Values estimated by a neural network for possibly hypothetical materials (not first-principles results):

an orthorhombic Si2CN4 (100)/hexagonal CdS (10-10) heterostructure was studied in ML-r2SCAN+rVV10 with HSE06 band edges, where its band offset VBM(film) − VBM(substrate) equals -0.7 eV. a trigonal SrMg2N2 (0001)/monoclinic Sr2B2O5 (001) heterostructure was studied in ML-r2SCAN+rVV10 with HSE06 band edges, where its band offset VBM(film) − VBM(substrate) equals 3.3 eV. Within ML-r2SCAN+rVV10 with HSE06 band edges, Pnna SnWO4(100) on P-4m2 AlGaAs2(112) [zincblende (110)] is found to have a band offset VBM(film) − VBM(substrate) of -1.2 eV. a cubic ZnSe (100)/orthorhombic SrSnO3 (010) heterostructure was studied in ML-r2SCAN+rVV10 with HSE06 band edges, where its band offset VBM(film) − VBM(substrate) equals 1.3 eV. Within ML-r2SCAN+rVV10 with HSE06 band edges, an orthorhombic Sb2Se3 (100)/monoclinic As2Se3 (010) heterostructure is found to have a band offset VBM(film) − VBM(substrate) of 0.1 eV. Within ML-r2SCAN+rVV10 with HSE06 band edges, a NaCl-type KI (100)/rhombohedral RbLuSe2 (0001) heterostructure is found to have a band offset VBM(film) − VBM(substrate) of -3.3 eV. a monoclinic AlGa3N4 (010) [wurtzite (11-20)]/tetragonal Bi2O2Se (112) heterostructure, coincidence cell 2 was studied in ML-r2SCAN+rVV10 with HSE06 band edges, where its band offset VBM(film) − VBM(substrate) equals -0.7 eV. Within ML-r2SCAN+rVV10 with HSE06 band edges, a cubic TlBr (110)/hexagonal CuI (10-10) heterostructure is found to have a band offset VBM(film) − VBM(substrate) of -1.1 eV.